Surrogate-model predictions

Fm-3m PtIn2(111) on Im-3m W(111) by ML-r²SCAN+rVV10 => work of separation 3.9 J/m²